A fitted model's guesses for known or invented materials (not calculations):

Compound & Symmetry & System & Functional & Remark & Result \\
\hline
amorphous Si82Mg18 oxynitride with 18% N & - & - & ML-DFT (r2SCAN) & a learned potential made the glass & per-atom formation energy -2.52 eV atom⁻¹ \\
In0.5625Ga0.4375As/In0.25Al0.5625Ga0.1875As0.3125Sb0.6875 on In0.1875Ga0.8125Sb(110) & - & - & ML-HSE06 + SOC & this method failed a lab check & conduction band step from In0.5625Ga0.4375As to In0.25Al0.5625Ga0.1875As0.3125Sb0.6875 1.14 eV \\
scandium oxysulphide(001) surface & No. 2 & from the bulk band edges & ML-DFT (r2SCAN) & - & valence band maximum below the vacuum level 6.19 eV \\
Nb2Fe3Zn(11-21) surface & No. 194 & - & ML-r²SCAN+rVV10 & - & specific surface energy 2.83 J/m2 \\
cubic CdSe(111)A/orthorhombic GeSe(100) junction & - & - & ML-r²SCAN+rVV10 & this method failed a lab check & work of separation 0.39 J/m2 \\
orthorhombic Sb2Se3(100) with a cubic NaCl(100) overlayer, lattice match 2 & - & - & ML-r²SCAN+rVV10 with HSE06 band edges & - & valence band step from Sb2Se3 to NaCl -2.17 eV \\
niobium(IV) selenide & No. 180 & neutral V_Nb center, μ_Nb at the Nb-rich limit & ML-DFT (r2SCAN) & - & ΔEf 4.36 eV \\
Cu8GeSi3O16 & C222 & - & ML-r²SCAN+U & - & electron effective mass 10.0 m_0 \\
Rb4Mn5Sn6PdF45 & No. 141 & - & ML-r²SCAN+U & without LO-TO splitting & top zone-centre optical mode 689 cm⁻¹ \\
monolayer SnS2 on CoSi2(111) & - & - & ML-r²SCAN+rVV10 with HSE06 band edges & this method failed a lab check & ΦBn 0.15 eV \\
orthorhombic FeAl3Si2(001)/tetragonal LaCuOS(001) junction, lattice match 2 & - & - & ML-r²SCAN+rVV10 & this method failed a lab check & work of separation 2.36 J/m2 \\
Cd2Rh2ZnIr2O12 & R-3 & (0001) surface & ML-DFT (r2SCAN) & - & valence band maximum below the vacuum level 5.82 eV \\
Ga2AsSb(001) with a LaGa2 overlayer & - & - & ML-r²SCAN with HSE06 band edges & this method failed a lab check & ΦBn -0.11 eV \\
RbGaCr2O8 & C2/m & Y on Ga's site & ML-r²SCAN with HSE06 band edges & further charges may be stable & (0/+1) CTL above the VBM 0.66 eV \\
Ca2Ni(PO4)2 & No. 14 & - & ML-r²SCAN+U & - & shear modulus G 39.7 GPa \\
Mg2AsN3 & Cmc21 & As and Mg on each other's sites, charge: 0 & ML-DFT (r2SCAN) & - & formation energy of a pair of neighbouring anti-site defects 3.93 eV \\
Al2SbAs & No. 115 & neutral V_Sb center, μ_Sb at the Sb-rich limit & ML-r²SCAN+rVV10 & - & ΔEf 3.62 eV \\
InHf4N3 & P63/mmc & (10-11) surface & ML-DFT (r2SCAN) & - & specific surface energy 1.95 J/m2 \\
NaTaO3/LaAl0.25Ga0.75O3 on LaGaO3(001) & - & - & an ML model of a dielectric-dependent hybrid + SOC & this method failed a lab check & valence band step from LaAl0.25Ga0.75O3 to NaTaO3 -0.31 eV \\
NdHoIn4Ni18 & No. 123 & - & ML-DFT (r2SCAN) & 4f levels left out & estimated band gap 0.00 eV \\
Fm-3m ZrO2(110) on P21/c As2Se3(010) & - & - & ML-r²SCAN+rVV10 with HSE06 band edges & - & valence band step from As2Se3 to ZrO2 -1.34 eV \\
Pb(111) on LaAlO3(10−14) (rhombohedral perovskite structure) & - & - & ML-r²SCAN+rVV10 with HSE06 band edges & - & ΦBn 1.41 eV \\
Cs2SbAsCl12 & No. 216 & - & ML-hybrid DFT (HSE06) & - & estimated band gap 1.90 eV \\
SrPd2S3 & No. 92 & V_S center & ML-r²SCAN with HSE06 band edges & further charges may be stable & (-1/0) CTL above the VBM 1.64 eV \\
amorphous (La2O3)0.6(SiO2)0.288(TiO2)0.112 & - & - & ML-DFT (r2SCAN) & a learned potential made the glass & per-atom formation energy -3.47 eV atom⁻¹ \\
Ge/Si0.46875Ge0.40625Sn0.125 interface grown on GaAs(001) & - & - & ML-HSE06 + SOC & this method failed a lab check & valence band step from Si0.46875Ge0.40625Sn0.125 to Ge 0.18 eV \\
monolayer BiOBr in contact with Cu(100) & - & - & ML-r²SCAN+rVV10 with HSE06 band edges & this method failed a lab check & ΦBn -0.51 eV \\
YSc2Te4Zn & No. 166 & - & ML-DFT (r2SCAN) & - & formation enthalpy -1.21 eV atom⁻¹ \\
I4/mcm Zr2Si(101) on P-4m2 Ga2AsP(100) [zincblende (110)] & - & - & ML-r²SCAN+rVV10 with HSE06 band edges & this method failed a lab check & ΦBn 1.05 eV \\
CdFe2Te4 & No. 31 & - & ML-hybrid DFT (HSE06) & - & estimated band gap 1.29 eV \\
GaGe4SbO12(010) surface & No. 43 & - & ML-DFT (r2SCAN) & - & specific surface energy 1.10 J/m2 \\
Y7BiMn8Te8O48 & P-1 & - & ML-r²SCAN+U & - & shear modulus G 71 GPa \\